| Compound | Symmetry | Case | Method | Activation energy for migration [eV] |
|---|---|---|---|---|
| tetragonal In3AgAs2Te2 | #115 | silver diffusing interstitially, ion charge: 1, path: the easiest | ML-r2SCAN+rVV10 on a learned potential's paths | 0.22 |
| cubic Sn2ZrHfSr2Ba2O12 | #225 | oxygen diffusion via vacancies, ion charge: -2, path: the easiest | ML-r2SCAN on a learned potential's paths | 0.82 |
| tetragonal Pt4ZnS5 | #119 | platinum diffusing interstitially, ion charge: 1, path: the easiest | ML-r2SCAN+rVV10 on a learned potential's paths | 0.81 |
| hexagonal Sr3Ca3As2N4 | #189 | calcium diffusion via vacancies, ion charge: 2, path: the easiest | ML-HSE06 on a learned potential's paths | 1.18 |
| monoclinic Bi3AgO6 | #14 | silver diffusion via vacancies, ion charge: 2, path: the easiest | ML-r2SCAN on a learned potential's paths | 1.51 |
| trigonal Zr2NbAl3Ca3O14 | #150 | calcium diffusion via vacancies, ion charge: 2, path: the easiest | ML-HSE06 on a learned potential's paths | 1.59 |
| trigonal ZnPbTeO6 | #150 | lead diffusion via vacancies, ion charge: 1, path: the easiest | ML-HSE06 on a learned potential's paths | 2.02 |
| monoclinic Pt5RhSr12 | #12 | strontium diffusion via vacancies, path: the easiest | ML-r2SCAN+rVV10 on a learned potential's paths | 0.73 |
| monoclinic Ge2CdSiSe2S2 | #5 | germanium diffusion via vacancies, ion charge: 1, path: the easiest | ML-HSE06 on a learned potential's paths | 0.95 |
| orthorhombic Ca3Ag6As2W3S21 | #19 | sulfur diffusing interstitially, path: the easiest | ML-r2SCAN+rVV10 on a learned potential's paths | 0.74 |
| cubic Al20W2Yb | #227 | aluminum diffusing interstitially, path: the easiest | ML-r2SCAN on a learned potential's paths | 0.48 |
| MgPtAs | P63/mmc | Mg migration by the vacancy mechanism, path: the easiest | ML-r2SCAN on a learned potential's paths | 1.18 |
| rhombohedral UY2K4Te6S | #160 | potassium diffusing interstitially, ion charge: 2, path: the easiest | ML-HSE06 on a learned potential's paths | 0.28 |
| rhombohedral Ca2C | #166 | calcium diffusion via vacancies, path: the easiest | ML-r2SCAN+rVV10 on a learned potential's paths | 0.48 |
| monoclinic HfAs2O7 | #4 | oxygen diffusion via vacancies, ion charge: -2, path: the easiest | ML-HSE06 on a learned potential's paths | 0.80 |
| hexagonal LaSi2 | #180 | silicon diffusing interstitially, path: the easiest | ML-r2SCAN on a learned potential's paths | 0.36 |